Estimated by a model fitted to DFT

When In on Y's site next to interstitial Cu in cubic Y2O3 (Ia-3) is calculated with ML-HSE06 (remark: shallow levels aren't counted), the (1-/2-) level relative to the valence band maximum is 5.42 eV.